Surrogate-model predictions

compound; space group; system; functional; remark; result
HfO2; -; interstitial Ru atom with charge 0, monoclinic; ML-r2SCAN; -; migration barrier 2.59 eV
α-Al2O3; R-3c; S_O-O_i complex; ML-HSE06; -; binding energy with the Fermi level at mid-gap 0.92 eV
4H-SiC; P63mc; N_C-Se_Si pair; ML-predicted HSE06; shallow levels aren't counted; ε(+3/+2) − E_V 0.46 eV